Properties predicted by machine learning for possibly hypothetical materials (not calculations).

[ML-r2SCAN] Al4As3Ca8Ge9Zn28 (space group I-4m2): R at λ = 633 nm = 57 %